Estimated by a model fitted to DFT

ML-predicted r2SCAN+rVV10 gives α-Pt2Si(100)/CsCl-type NdCd(100) a work of separation of 3.6 J/m^2.

ML-predicted r2SCAN+rVV10 predicts that hexagonal WN(10-10)/monoclinic Co2Al9(001) has a work of separation of 2 J/m^2.

ML-predicted r2SCAN+rVV10 gives rhombohedral TiNb3O6(10-11)/rhombohedral SmSI(0001) a work of separation of 0.4 J/m^2.

ML-predicted r2SCAN+rVV10 predicts that Fd-3m LaNi2(100) on Cmc21 WP2(010) has a work of separation of 2.9 J/m^2.

ML-predicted r2SCAN+rVV10 gives cubic BaNbO3(100)/tetragonal CoGa3(100) a work of separation of 1.8 J/m^2.

ML-predicted r2SCAN+rVV10 predicts that hexagonal MnAs(10-11)/trigonal CaCd2As2(0001) (remark: this method failed a lab check: work of separation) has a work of separation of 1 J/m^2.

ML-predicted r2SCAN+rVV10 gives Cmcm ScGe(111) on Fd-3m C(110) (remark: this method failed a lab check: work of separation) a work of separation of 2.9 J/m^2.

ML-predicted r2SCAN+rVV10 predicts that P6/mmm LaZn5(0001) on R-3c LaAlO3(10-11) (remark: this method failed a lab check: work of separation) has a work of separation of 1.3 J/m^2.

ML-predicted r2SCAN+rVV10 predicts that fcc Pt(110)/hexagonal MoN(10-10) has a work of separation of 3.8 J/m^2.

ML-predicted r2SCAN+rVV10 gives tetragonal Ga2AsP(001) [zincblende (100)]/half-Heusler YNiSb(100) a work of separation of 1.5 J/m^2.

ML-predicted r2SCAN+rVV10 predicts that cubic FeNi3(100)/hexagonal TaB2(10-12) has a work of separation of 4.1 J/m^2.

ML-predicted r2SCAN+rVV10 gives hexagonal Ta2GaC(0001)/cubic LaMg(110) a work of separation of 3.1 J/m^2.